Learned estimates of DFT results.

Ba6Y3Ta3BN13 (P-1); ML-r2SCAN; r²SCAN energy gap without spin-orbit interaction 2.1 eV
Na2BrCl (R-3m); ML-r2SCAN; r²SCAN energy gap without spin-orbit interaction 5.2 eV
KScH2As2O8 (C2/c); ML-r2SCAN; r²SCAN energy gap without spin-orbit interaction 4.9 eV
Al2Te2BrCl (Cm); ML-r2SCAN; r²SCAN energy gap without spin-orbit interaction 2.6 eV
CsGdCdSe3 (Cmcm); ML-r2SCAN; r²SCAN energy gap without spin-orbit interaction 2.5 eV
C11H12Nb2O2 (P21); ML-r2SCAN; r²SCAN energy gap without spin-orbit interaction 2.7 eV
C16H32N2O9 (C2); ML-r2SCAN; r²SCAN energy gap without spin-orbit interaction 5.5 eV
NaPaBr6 (C2); ML-r2SCAN; r²SCAN energy gap without spin-orbit interaction 2.3 eV
NaRa2NpO6 (Fm-3m); ML-r2SCAN; r²SCAN energy gap without spin-orbit interaction 1.3 eV
BaCa3O4 (P63/mmc); ML-r2SCAN; r²SCAN energy gap without spin-orbit interaction 3.2 eV
SbNTe3 (P21); ML-r2SCAN; r²SCAN energy gap without spin-orbit interaction 0.5 eV
CaMgGe4Br12 (P1); ML-r2SCAN; r²SCAN energy gap without spin-orbit interaction 3.0 eV
Ba2PbSn2O6(SO4) (Pnma); ML-r2SCAN; r²SCAN energy gap without spin-orbit interaction 3.4 eV
KYb(NH2)4 (C2/c); ML-r2SCAN; r²SCAN energy gap without spin-orbit interaction 1.1 eV
Tl2RbBiBr6 (P21/c); ML-r2SCAN; r²SCAN energy gap without spin-orbit interaction 3.4 eV
CsKGeS3 (P21/c); ML-r2SCAN; r²SCAN energy gap without spin-orbit interaction 2.9 eV